Throughout this document, values are a machine-learned model's estimates of what the named functional would produce, not calculations or measurements. Some random noise has been added.

In surrogate DFT-HSE06, the complex binding energy for neutral defects (> 0 is attractive) associated with the Ga_Ge–Mg_Ge complex in zinc-blende Si0.5Ge0.5 (an ordered alloy) is 1.1 eV.
Entry for titanium at an interstitial site trapped by a cluster of one S substituted next to a vacancy in diamond-cubic Ge (Fd-3m): surrogate DFT-HSE06 interstitial detachment energy (cost of moving the added interstitial far from the cluster, all species neutral) = about 3.20 eV.
With surrogate DFT-HSE06, the E_bind for neutral defects (energy released on pairing) for P on Ge's site next to interstitial Fe in diamond-cubic Ge (Fd-3m) is about 0.9 eV.
Note on a Cd-on-Si substitution complexed with a N-on-Si substitution in zinc-blende SiGe (compositionally ordered alloy): association energy for neutral defects (positive means attraction) with surrogate DFT-HSE06 is 1.27 eV.
Going by surrogate DFT-HSE06, the binding energy (energy released on pairing) for neutral pair from neutral constituents for the Na_i–B_i complex in zincblende Si0.5Ge0.5 (No. 216, long-range-ordered alloy) should be about 1.5 eV.
With exchange and correlation described by surrogate DFT-HSE06, the binding energy E_b (positive means attraction) for neutral pair from neutral constituents for Bi on Si's site next to Co on Si's site in diamond cubic Si (Fd-3m) is 1.32 eV.
Going by surrogate DFT-HSE06, the association energy for neutral defects (energy released on pairing) for the Ni_i-O_i associate in diamond cubic Si (Fd-3m) should be 0.38 eV.
With exchange and correlation described by surrogate DFT-HSE06, the incremental interstitial binding energy for a single Ga4V defect in Si-I after capturing the Ta_i defect (remark: all defects neutral) is 2.26 eV.
As for the complex formed by a Zr-on-Si substitution and a La-on-Ge substitution (ZrSi–LaGe) in zinc blende SiGe (long-range-ordered alloy), the E_b (neutral pair from neutral constituents, energy released on pairing) with surrogate DFT-HSE06 comes out at 2.7 eV.
Result for one sulfur atom in an interstitial position bound to the vacancy-dopant cluster Al2V in Ge, surrogate DFT-HSE06 level, interstitial detachment energy (cost of moving the added interstitial far from the cluster, all species neutral): 4.6 eV.
